Machine-learning estimates, not calculations

| crystal | symmetry | case | functional | Eb (> 0 is attractive) for neutral defects [eV] |
|---|---|---|---|---|
| monoclinic hafnium(IV) oxide | P21/c, no. 14 | pair made of copper at an interstitial site and an aluminum substitutional on hafnium | ML-estimated HSE06 hybrid DFT | 5.22 |